Estimates, from a fitted model

For each compound: ML-estimated shear modulus [gigapascals]; ML-estimated Vickers hardness [HV]
ZnGe₃Se₄: 19.7, 187
Al₂CaNd₂O₇: 107, 1262
Lu6V23: 32.2, 383
Cu₃Ca₂YO₇: 66, 689
Mg3Al2Ge3O12 [Ia-3d]: 85, 1388
Co₇.₀₄I₅.₉₆: 13.8, 161
SrNaF₃: 30.0, 108
F [Im-3m]: 3.56, 52
Ga0.01Cu2Ge0.99Te3: 20.7, 246
Rh2.04Ce0.7Al1.3: 75, 852
Zn₀.₇₄Fe₀.₁₈Mn₀.₀₆₄Te₀.₀₁₆Al₂O₄: 101, 1311
Rh₂AlMn₂: 74, 558
K4AlHg3F13: 15.7, 153
Ta₀.₉₄₅₆Nb₀.₀₃₉₄S₂: 33.3, 395
Ba₀.₉₂Ni₄Sb₁₀.₄₄Sn₁.₅₆: 42.7, 519
Co₂NaF₇: 24.5, 301